A fitted model's guesses for known or invented materials:

| compound | theory | free energy of segregation to grain boundaries [eV] |
|---|---|---|
| Al(Re) alloy at 450 K | ML-r2SCAN | -0.30 |
| Cu(O) alloy at 700 K | ML-r2SCAN | -0.82 |
| Pt(Ca) alloy at 600 K | ML-r2SCAN | -0.81 |
| Ag(Bi) alloy at 600 K | ML-r2SCAN | -0.33 |
| V in Ni at 700 K | ML-r2SCAN | -0.19 |
| Ru(Fe) alloy at 600 K | ML-r2SCAN | -0.28 |
| Co(As) alloy at 550 K | ML-r2SCAN | -0.58 |
| Ta in Ti at 400 K | ML-r2SCAN | -0.20 |
| Pt(Mg) alloy at 400 K | ML-r2SCAN | -0.02 |
| Ag(Hg) alloy at 800 K | ML-r2SCAN | -0.13 |
| Ni(Br) alloy at 750 K | ML-r2SCAN | -1.24 |
| Ta(B) alloy at 800 K | ML-r2SCAN | -2.56 |
| H in Au at 550 K | ML-r2SCAN | -0.14 |
| Ti(H) alloy at 550 K | ML-r2SCAN | 0.01 |
| Ti(Sr) alloy at 500 K | ML-r2SCAN | -0.50 |
| Pd(Sr) alloy at 900 K | ML-r2SCAN | -0.99 |